amorphous Si42Se58; an ML model of a learned potential; mass per unit volume 3.08 g cm⁻³
Na<sub>2</sub>ThCl<sub>6</sub> [Pnnm, orthorhombic]; ML-r2SCAN+rVV10; hole effective mass 5.9 m₀
Mo2N on AlAs(001); ML-r2SCAN with HSE06 band edges (remark: this method failed a lab check); electron barrier height 0.96 eV
Cu<sub>2</sub>H<sub>21</sub>C<sub>28</sub>N<sub>14</sub>O<sub>2</sub>F<sub>3</sub> [P-1, triclinic]; ML-r2SCAN+rVV10; electron band mass 14.3 m₀
Th<sub>5</sub>NiBi<sub>3</sub> [P6<sub>3</sub>/mcm, hexagonal]; ML-r2SCAN; K<sub>0</sub> 82 GPa
Ho<sub>2</sub>Nb<sub>3</sub>Si<sub>4</sub> [P2<sub>1</sub>/c, monoclinic], (110)-oriented surface; ML-r2SCAN; specific surface energy 2.08 J/m²
fcc Pt(111)/tetragonal Cu<sub>2</sub>HgSiTe<sub>4</sub>(001); ML-r2SCAN+rVV10 (remark: this method failed a lab check); interface separation energy 1.77 J/m²
Ga<sub>3</sub>Pd [P4/mmm, tetragonal], (221)-oriented surface; ML-r2SCAN; specific surface energy 0.61 J/m²
Si0.21875Ge0.78125/Ge0.90625Sn0.09375 on Si0.75Ge0.25(001); ML-HSE06 + spin-orbit coupling (remark: this method failed a lab check); barrier height for holes going from Si<sub>0.21875</sub>Ge<sub>0.78125</sub> to Ge<sub>0.90625</sub>Sn<sub>0.09375</sub> -0.44 eV
orthorhombic Zr<sub>3</sub>AlN(001)/cubic CdF<sub>2</sub>(111); ML-r2SCAN+rVV10 with HSE06 band edges (remark: this method failed a lab check); electron barrier height 0.11 eV
Cs<sub>2</sub>NaAlP<sub>2</sub> [Ibam, orthorhombic], (101)-oriented surface, from the bulk band edges; ML-HSE06; valence band maximum below the vacuum level 3.21 eV
NaZnP [P4/nmm, tetragonal]; ML-r2SCAN+rVV10; shear modulus G 32.3 GPa
BaAgSF [P4/nmm], (203) surface, from the bulk band edges; ML-r2SCAN; valence band maximum below the vacuum level 4.22 eV
Hf<sub>3</sub>In<sub>2</sub>WO<sub>13</sub> [Cmce, orthorhombic]; ML-HSE06; predicted band-gap energy 2.62 eV
Fe3Pb [Pmmn], (100) surface; ML-r2SCAN; workfunction 4.31 eV
amorphous Zn45Ge38Si11Ga6 oxide; ML-r2SCAN (remark: a learned potential made the glass); static dielectric constant 9.6